Properties predicted by machine learning for possibly hypothetical materials (not simulated directly):

LiBa₂Ga₃ in Fddd, no. 70 | ML-r2SCAN | DOS(EF) 0.543 per eV per atom